Neural-network predictions for materials that may not exist (not calculations):

When amorphous SiO2/HfO2 with an oxide layer of 75% Pa and 25% Zn is calculated with ML-DFT-r2SCAN (remark: a learned potential made the glass; this method failed a lab check; the HfO2 is largely crystalline), the threshold shift is -0.213 V.
When tetragonal RhPt3Ga4 (P4/mmm, no. 123) is calculated with ML-DFT-r2SCAN, the shear modulus is 40.7 GPa.
When Hg3BeSe4 (P-43m) is calculated with ML-r²SCAN+rVV10, the formation energy is -0.37 eV/atom.
When triclinic Sc4Ge3O12 (P-1, no. 2) is calculated with ML-DFT-r2SCAN, the estimated band gap is 4.38 eV.
We ran ML-DFT-r2SCAN on a-SiO2/a-HfO2 (oxide layer: 50% Mo + 50% Y) (remark: a learned potential made the glass; this method failed a lab check; the HfO2 is largely crystalline) and found that its threshold shift is -0.257 V.
We ran ML-DFT-r2SCAN on Ge in dilute solid solution in beta-Ca and found that its heat of solution from its element is -0.88 eV.
When glassy In-Sn-Ge-O (cation ratio In:Sn:Ge = 81:14:5) is calculated with ML-r²SCAN+rVV10 (remark: a learned potential made the glass), the density is 6.75 g/cm³.
We ran ML-DFT-r2SCAN on La12Rh5Al (Immm) and found that its formation energy is -0.53 eV/atom.
When glassy S-As (32 at.% As, balance S) is calculated with ML-r²SCAN+rVV10 (remark: a learned potential made the glass), the formation energy is -0.02 eV/atom.
When Mn4CoGa3 (Pmm2) is calculated with ML-DFT-r2SCAN, the shear modulus is 55 GPa.
When an indium-on-aluminum substitution in cubic ordered Ga0.75Al0.25As (P-43m, no. 215) is calculated with ML-r²SCAN with HSE06 band edges (remark: further charges may be stable), the transition level above valence band (+1/0) is 0.01 eV.
We ran ML-DFT-r2SCAN on tetragonal MgZr2Nb (P4/mmm, no. 123) and found that its resistivity at 300 K is 50 μΩ cm.